Machine-learning estimates, not calculations

Sm(0001)/VIr₃(111) interface; ML-predicted r2SCAN+rVV10; interface separation energy 3.97 J m⁻²
CoGe(110)/TmTl(110) interface; ML-predicted r2SCAN+rVV10; interface separation energy 2.66 J m⁻²
SrS₂(001)/NaMgAs(001) interface; ML-predicted r2SCAN+rVV10; interface separation energy 0.42 J m⁻²
TiSb₂(101)/BiOI(001) interface; ML-predicted r2SCAN+rVV10 (remark: this method failed a lab check: work of separation); interface separation energy 0.31 J m⁻²
PdCoO₂(0001)/hexagonal MoS₂(0001) interface; ML-predicted r2SCAN+rVV10 (remark: this method failed a lab check: work of separation); interface separation energy 2.44 J m⁻²
WC(101̄0)/PdS₂(001) interface; ML-predicted r2SCAN+rVV10 (remark: this method failed a lab check: work of separation); interface separation energy 0.83 J m⁻²
Pm-3m VTc(100) on P4mm PbTiO3(100); ML-predicted r2SCAN+rVV10 (remark: this method failed a lab check: work of separation); interface separation energy 3.21 J m⁻²
Au(111)/Fe(110) interface; ML-predicted r2SCAN+rVV10; interface separation energy 3.23 J m⁻²